A fitted model's guesses for materials that may not exist (not simulated directly)

Crystal & Symmetry & Functional & Interband contribution to ε$_{2}$ at 1 eV \\
\hline
Ga$_{2}$CuPt$_{9}$ & #123 & ML-r²SCAN & 39 \\
Ca3Ag7Al2 & R-3m & ML-r²SCAN & 42 \\
Ga$_{6}$MoNb & #123 & ML-r²SCAN & 15 \\
Ca8RuPt2Al & Cmmm & ML-r²SCAN & 32 \\
W$_{2}$Zr & #164 & ML-r²SCAN & 37 \\
Fe$_{3}$CrSi$_{2}$ & #42 & ML-r²SCAN & 35 \\
Co$_{3}$In$_{12}$Zn$_{7}$La$_{3}$ & #160 & ML-r²SCAN & 49 \\
Hf3SiB8 & Imm2 & ML-r²SCAN & 35 \\
Zn$_{3}$Sc$_{3}$Sb$_{2}$As & #187 & ML-r²SCAN & 21 \\
Ni$_{2}$Sr$_{3}$Ge$_{3}$ & #2 & ML-r²SCAN & 22 \\
Bi$_{4}$Ni$_{21}$Cu$_{7}$ & #141 & ML-r²SCAN & 50 \\
Mo$_{2}$La$_{6}$O & #225 & ML-r²SCAN & 46 \\